Estimates for ideal, clean interfaces

Within ML-estimated r2SCAN+rVV10, HfTe$_{2}$(0001) [P-3m1]/Hf$_{2}$Ge(112) [I4/mcm] is found to have an ideal work of separation (W$_{sep}$) of 1.2 J/m2. Within ML-estimated r2SCAN+rVV10, ZrB$_{2}$(10-11) [P6/mmm]/Ti$_{3}$AlC(100) [Pm-3m] is found to have an ideal work of separation (W$_{sep}$) of 3.98 J/m2. I4/mmm In(001) on Pm-3m Ca3PN(100) was studied in ML-estimated r2SCAN+rVV10 (remark: this method failed a lab check: work of separation), where its ideal work of separation (W$_{sep}$) equals 1.15 J/m2. Within ML-estimated r2SCAN+rVV10, Ta$_{2}$B(001) [I4/mcm]/NbSi$_{2}$(0001) [P6$_{2}$22] is found to have an ideal work of separation (W$_{sep}$) of 4.55 J/m2.